Learned estimates of DFT results (not simulated directly).

Calculations on the junction between NaNbO3 and CaHf0.5Ti0.5O3 (substrate: BiScO3(001)) with an ML model of a dielectric-dependent hybrid + spin-orbit coupling (remark: this method failed a lab check) yield a VBM of NaNbO3 relative to CaHf0.5Ti0.5O3 of 0.40 eV.
With ML-r2SCAN with HSE06's shift, we obtain for amorphous Zr49La33Ge18 oxide (remark: a learned potential made the glass; this method failed a lab check) a predicted Tauc-plot optical bandgap of 5.28 eV.
Calculations on monolayer PbI2 supported on Sn(100) with ML-r2SCAN+rVV10 yield an unrelaxed separation energy per unit area of 0.25 J m⁻².
Calculations on amorphous Sn50Zn30Mg11In9 oxide with ML-r2SCAN (remark: a learned potential made the glass) yield a static dielectric constant of 14.4.
With ML-r2SCAN with HSE06 band edges, we obtain for a substitutional Fe impurity at the Cu site (FeCu) in CuLa3GeS7 (#173) (remark: further charges may be stable) a charge-state transition level (+/0) referenced to the VBM of 1.85 eV.
With ML-r2SCAN+rVV10, we obtain for K2CaCeTe4 (P2/m) a modulus of rigidity (G) of 15.7 GPa.
With ML-r2SCAN, we obtain for the (110) surface of BaTe (Fm-3m) (from the bulk band edges) a VBM depth below vacuum of 4.57 eV.
Calculations on non-crystalline C-Al-Te-N (21 at.% Al, 11 at.% Te and 10 at.% N, balance C, 3.049 g/cm3) with ML-r2SCAN+rVV10 (remark: a learned potential made the glass) yield a formation energy relative to the pure elements of 0.15 eV/atom.